Neural-network predictions for materials that may not exist (not calculations)

| crystal | symmetry | theory | mass per unit volume [g/cm3] |
|---|---|---|---|
| LaYCoSn$_{2}$ | C2/m, No. 12 | ML-r²SCAN | 6.85 |